Estimated by a model fitted to DFT

bcc Ta (110)/cubic CoSi (110) interface by ML-r2SCAN+rVV10 => separation work 4.16 J/m^2
Fm-3m MgSe(100) on I4/mmm BaO2(001) by ML-r2SCAN+rVV10 => separation work 0.87 J/m^2
Pmn21 WTe2(001) on P6/mmm LaGa2(10-12) by ML-r2SCAN+rVV10 => separation work 1.02 J/m^2
Pm-3m SrTiO3(100) on I4/mmm Cs2HgO2(001) by ML-r2SCAN+rVV10 => separation work 0.38 J/m^2
tetragonal BaNb7O9 (001)/hexagonal C (0001) interface by ML-r2SCAN+rVV10 => separation work 0.78 J/m^2
trigonal SrGeTeO6 (0001)/α-Cr2O3 (0001) interface by ML-r2SCAN+rVV10 => separation work 1.11 J/m^2
Bi (0001)/lithium niobate-type LiTaO3 (11−20) interface by ML-r2SCAN+rVV10 (remark: this method failed a lab check: a work of adhesion's change between two substrates) => ideal work of separation (W_sep) 0.34 J/m^2
β′-NbRu (110)/trigonal BaMg2P2 (10-11) interface by ML-r2SCAN+rVV10 (remark: this method failed a lab check: work of separation) => separation work 1.7 J/m^2
cation-ordered rock-salt Li3NbO4 (100)/orthorhombic Sr2In2O5 (100) interface by ML-r2SCAN+rVV10 => separation work 1.1 J/m^2
413 MAX phase AlTi4N3 (0001)/orthorhombic CrB (021) interface by ML-r2SCAN+rVV10 => separation work 6.3 J/m^2
Nb (110)/B-terminated aluminium diboride-type YB2 (0001) interface by ML-r2SCAN+rVV10 (remark: this method has passed no lab check, and failed one on pairs that react) => ideal work of separation (W_sep) 6.44 J/m^2
tetragonal KN3 (112)/orthorhombic AlO2H (100) interface by ML-r2SCAN+rVV10 => separation work 0.43 J/m^2
tetragonal Ta2Ni (211)/rhombohedral RbSmO2 (10-14) interface by ML-r2SCAN+rVV10 (remark: this method failed a lab check: work of separation) => separation work 1.54 J/m^2
Os (0001)/Al-terminated 211 MAX-type Ti2AlC (0001) interface by ML-r2SCAN+rVV10 (remark: this method has passed no lab check, and failed one on pairs that react) => ideal work of separation (W_sep) 4.46 J/m^2
tetragonal BaSrTi2O6 (100) [perovskite (110)]/cubic GaN (110) interface by ML-r2SCAN+rVV10 => separation work 1.98 J/m^2
bcc Na (110)/α-CdP2 (100) interface by ML-r2SCAN+rVV10 (remark: this method failed a lab check: work of separation) => separation work 0.86 J/m^2